junction between GaSb and HgZnTe (6.25% Hg) on AlSb(001) by ML-HSE06 + SOC (remark: this method failed a lab check) → conduction band lineup (second layer measured from the first layer) 0.54 eV
junction between In0.5625Al0.4375As0.4375Sb0.5625 and AlGaSb (68.75% Al) on GaAs0.1875Sb0.8125(001) by ML-HSE06 + SOC (remark: this method failed a lab check) → conduction band lineup (second layer measured from the first layer) 0.42 eV
junction between In0.5Ga0.5As0.875Sb0.125 and AlGaSb (93.75% Al) on GaSb(001) by ML-HSE06 + SOC (remark: this method failed a lab check) → conduction band lineup (second layer measured from the first layer) 1.29 eV
In0.0625Ga0.9375As0.625P0.375/Al0.625Ga0.375P on In0.1875Ga0.8125P(001) by ML-HSE06 + SOC (remark: this method failed a lab check) → conduction band lineup (second layer measured from the first layer) -0.37 eV
junction between InAs and In0.25Al0.125Ga0.625As0.1875Sb0.8125 on In0.9375Al0.0625As0.4375Sb0.5625(001) by ML-HSE06 + SOC (remark: this method failed a lab check) → conduction band lineup (second layer measured from the first layer) 0.63 eV
junction between ZnCdSe (37.5% Zn) and InAlAs (68.75% In) on InAs(001) by ML-HSE06 + SOC (remark: this method failed a lab check) → conduction band lineup (second layer measured from the first layer) -0.01 eV
junction between In0.9375Al0.0625As0.1875P0.8125 and InAlAs (75% In) on InP(001) by ML-HSE06 + SOC (remark: this method failed a lab check) → conduction band lineup (second layer measured from the first layer) -0.11 eV
junction between CdTe and In0.375Al0.625As0.5625P0.4375 on InAs(001) by ML-HSE06 + SOC (remark: this method failed a lab check) → conduction band lineup (second layer measured from the first layer) -0.09 eV